## In₆Sn₉Ir₅Pt₁₀ intermetallic (P4/m, No. 83), (210) surface plane
ML-r²SCAN results
r²SCAN adsorption energy of H: -0.7 eV